# Output of a DFT surrogate for real and hypothetical materials

compound  method  ΦBn [eV]
Cu3Au (111)/Hf-terminated SrHfO3 (010) interface  ML-r2SCAN+rVV10 with HSE06 band edges  2.70
Cd (0001)/La2SiO5 (−101) interface  ML-r2SCAN+rVV10 with HSE06 band edges  2.65